Within ML-r2SCAN meta-GGA, NiCrP in P6̄2m is found to have a Drude plasma frequency of 1.9 eV.
PtNi₂Te₄ in Fd3̄m was studied in ML-r2SCAN meta-GGA, where its Drude plasma frequency equals 3.6 eV.
Within ML-r2SCAN meta-GGA, InZnCu₆ in P6̄m2 is found to have a Drude plasma frequency of 7.8 eV.
Within ML-r2SCAN meta-GGA, Rh₁₂Sr₂As₇ in P6̄ is found to have a Drude plasma frequency of 1.9 eV.
RhW₂Mo₃ in P4/mmm was studied in ML-r2SCAN meta-GGA, where its Drude plasma frequency equals 5.6 eV.
In₈La in I4/mmm was studied in ML-r2SCAN meta-GGA, where its Drude plasma frequency equals 5.3 eV.
Within ML-r2SCAN meta-GGA, InPdU in P6̄2m is found to have a Drude plasma frequency of 1.7 eV.
Within ML-r2SCAN meta-GGA, BaMg₃Al₇B₁₂Ir₂₁ in I4₁/amd is found to have a Drude plasma frequency of 2.5 eV.